Task: estimate the ML-r2SCANh result for CaN2S11SrTi6 in #14.
Answer: ε_inf 8.4

Q: What does ML-HSE06 give for cesium gold iodide (Cs4AuI3) in #65?
A: The ε_inf is 2.99.

Task: estimate the ML-HSE06 result for potassium actinium rhenium nitride (K2AcReN4) in #82.
Answer: ε_inf 4.47

Task: estimate the ML-HSE06 result for Ba3Bi2CaCuO15Sb3 in #14.
Answer: ε_inf 4.33

Q: What does ML-r²SCAN give for InScO2 in Pbca?
A: The ε_inf is 7.83.

Task: estimate the ML-r²SCAN result for Li3Cu(C6H4O3As)4·4H2O in #1.
Answer: ε_elec from r2SCAN 2.73

Task: estimate the ML-r2SCAN0 result for DyAlO3 in Pnma.
Answer: ε_inf 3.53

Q: What does ML-r²SCAN give for Ba3Cs4EuS16V4 in #11?
A: The ε_elec from r2SCAN is 5.48.